formula; symmetry; theory; estimated band gap [eV]
Au2CdSiS4; P-4; ML-hybrid DFT (HSE06); 2.78
Rb4As2Se9; C2/c; ML-hybrid DFT (HSE06); 2.09